These calculated values have been blurred a little, so none is exact.

As for a complex of nitrogen replacing oxygen and phosphorus replacing silicon (N(O)–P(Si)) in zircon-type ZrSiO4, the minimum energy found with respect to the nearest pair for charge 0 and defect–defect distance 4.36 Å with approximate r2SCAN meta-GGA comes out at about 0.61 eV.
If approximate r2SCAN meta-GGA is used for Li on Mg's site next to Sc on Mg's site in MgO (Fm-3m), the resulting minimum energy found with respect to the nearest pair for charge 0 and defect–defect distance 4.21 Å is 0.28 eV.
Within approximate r2SCAN meta-GGA, the free energy of grain boundary segregation for manganese in copper at 900 K comes to -0.22 eV.
The approximate HSE06 + spin-orbit coupling data give the segregation energy relative to the bulk for Se for Si in the film (site 1, with 4 Ti and 3 Si as neighbours) at a contact of amorphous Ti0.50Si0.50 on Si, wide sample 1 as about -1.4 eV.
Estimated p-type Schottky barrier for CaAu5/GaN(0001) (remark: this method failed its lab check) (approximate r2SCAN with HSE06 band edges): 2.1 eV.
Our approximate r2SCAN meta-GGA estimate of the metastable (-1/-2) level relative to the valence band maximum for a complex of aluminum replacing zirconium and aluminum replacing zirconium (Al(Zr)–Al(Zr)) in monoclinic ZrO2 is 0.70 eV.
